| Crystal | Method | Remark | per-atom formation energy [eV/atom] |
|---|---|---|---|
| a-Ni93Sn7 | ML-r²SCAN | a learned potential made the glass | 0.10 |
| non-crystalline 83.8SiO2·11.5ZrO2·4.7Al2O3 | ML-r²SCAN+rVV10 | a learned potential made the glass | -3.04 |
| non-crystalline Ga46Zr15Sb16Te23 | ML-r²SCAN+rVV10 | a learned potential made the glass | -0.20 |
| amorphous Ni62W38 oxide | ML-r²SCAN+rVV10 | a learned potential made the glass | -1.96 |
| non-crystalline (SiO2)0.47(TiO2)0.46(ZrO2)0.07 | ML-r²SCAN+rVV10 | a learned potential made the glass | -3.13 |
| non-crystalline Si0.58Ca0.32Al0.1O0.172N0.972 | ML-r²SCAN+rVV10 | a learned potential made the glass | -1.55 |
| non-crystalline 74.2HfO2·25.8Nb2O5 | ML-r²SCAN+rVV10 | a learned potential made the glass | -3.35 |
| amorphous Co74Ti15Zr11 | ML-r²SCAN | a learned potential made the glass | -0.05 |
| non-crystalline Ga12Sb11Te57Se20 | ML-r²SCAN+rVV10 | a learned potential made the glass | -0.12 |
| non-crystalline Si0.68Zr0.2Al0.12O0.833N0.738 | ML-r²SCAN+rVV10 | a learned potential made the glass | -2.15 |
| non-crystalline 55.6La2O3·38.7MgO·5.6Y2O3 | ML-r²SCAN+rVV10 | a learned potential made the glass | -3.48 |
| a-Fe49Ni28Si23 | ML-r²SCAN | a learned potential made the glass | -0.14 |
| non-crystalline 59.2SiO2·23.2Nb2O5·17.6P2O5 | ML-r²SCAN+rVV10 | a learned potential made the glass | -2.73 |
| non-crystalline 25.6Ga2O3·21.6In2O3·40ZnO·12.8Al2O3 | ML-r²SCAN+rVV10 | a learned potential made the glass | -2.04 |
| a-Hf52Nb31Ta17 | ML-r²SCAN | a learned potential made the glass | 0.16 |
| non-crystalline Si0.79B0.21O1.153N0.494 | ML-r²SCAN+rVV10 | a learned potential made the glass | -2.23 |